compound, space group, theory, static dielectric constant
Mo2P4O15, P21/c, "ML-r²SCAN+U, with HSE06's ε∞", 7.0
monoclinic NaMnO2, "P2_1/c, monoclinic", ML-r²SCAN+U and HSE06, 10.5
Zn3ZrTi2N6, Cmc21, ML-r²SCANh, 24.7
monoclinic MnFe3(PO4)4, "Pm, monoclinic", "ML-r²SCAN, with HSE06's ε∞", 9.8
Ca9Hf3Ti3InN15, Cmc21, ML-r²SCAN, 26.8
rhombohedral Ca6DySc(BO3)6, "R-3, rhombohedral", ML-r²SCAN, 12.6
triclinic PbSb2F12, "P-1, triclinic", ML-r²SCAN and r²SCAN+rVV10, 9.4
monoclinic Li2ZrSe3, "C2/m, monoclinic", ML-r²SCAN, 31.4
Sr2CdWO6, C2/m, ML-r²SCAN, 24.6
monoclinic PbTi3O7, "P2_1/m, monoclinic", ML-HSE06, 50.4
orthorhombic MgZn3N2I2, "Pbca, orthorhombic", ML-r²SCAN and r²SCAN+rVV10, 13.5
tetragonal ZnIn2Se4, "I-4, tetragonal", ML-r²SCAN, 10.2
La6AlIn2GaTe14, P21/c, ML-r²SCAN, 21.7
C10H12O3, P-1, ML-r²SCAN, 3.78
triclinic Li6Co2O7, "P-1, triclinic", ML-r²SCAN+U and HSE06, 12.9
FrCsZn3S4, P-1, ML-r²SCAN and r²SCAN+rVV10, 9.1
monoclinic Bi3ScTa12O36, "Cm, monoclinic", ML-r²SCAN, 54.7
rhombohedral CrNb3(SbO4)6, "R3, rhombohedral", ML-r²SCAN+U and HSE06, 15.3
Ba3CaSb2O9, P-3m1, ML-r²SCAN, 19.5
PbF4, P21/c, ML-r²SCAN+U+rVV10 and HSE06, 8.5
Y3BiSeS2O4, P21/m, ML-r²SCAN, 28.4
orthorhombic Sc2SeS2, "Immm, orthorhombic", ML-HSE06, 17.3
AgAl(AsO4)Cl, Cm, ML-r²SCAN, 7.8
YCrO3, C2/c, ML-r²SCAN+U and HSE06, 17.2
trigonal EuBr2, "P-31m, trigonal", ML-r²SCAN+rVV10 and HSE06, 6.8
hexagonal NaCuTe, "P6_3/mmc, hexagonal", ML-r²SCAN, 11.9
rhombohedral Na7HgZrSb7O24, "R3, rhombohedral", ML-r²SCANh, 12.2
rhombohedral Cs4La3YS8, "R-3m, rhombohedral", ML-r²SCAN, 12.9
spinel CdSc2S4, -, ML-r²SCAN and HSE06, 14.0
Tl6CoF8, R-3, ML-r²SCAN, 18.0
SrCaBN2F, R3m, ML-r²SCAN, 9.2
monoclinic Sr5Mn3Co2Mo2O16, "C2/c, monoclinic", ML-r²SCAN+U and HSE06, 26.8